Surrogate-model predictions

[ML-estimated r2SCAN+rVV10] film of orthorhombic NiGe(101) on α-Ti3SiC2(0001): work of separation = 4.4 J/m^2
[ML-estimated r2SCAN+rVV10] film of cubic HoTl(111) on trigonal Ti3O(10-10): work of separation = 2.8 J/m^2
[ML-estimated r2SCAN+rVV10] Ta(110) deposited on Y-terminated YB2(11−21) (remark: this method has passed no lab check, and failed one on pairs that react): work of separation = 2.3 J/m^2
[ML-estimated r2SCAN+rVV10] Ni(111) deposited on InTaO4(010) (remark: this method failed a lab check: a work of adhesion's change between two substrates): work of separation = 1.8 J/m^2
[ML-estimated r2SCAN+rVV10] film of orthorhombic Nb3B4(001) on tetragonal Mo5Si3(100): work of separation = 4.6 J/m^2
[ML-estimated r2SCAN+rVV10] film of tetragonal CoPt(001) on orthorhombic Ru5Si3(010): work of separation = 4.4 J/m^2
[ML-estimated r2SCAN+rVV10] film of hexagonal WN(10-12) on orthorhombic Sb2Se3(100) (remark: this method failed a lab check: work of separation): work of separation = 2.4 J/m^2
[ML-estimated r2SCAN+rVV10] film of monoclinic TaSb2(20-1) on orthorhombic IrSi(011): work of separation = 1.7 J/m^2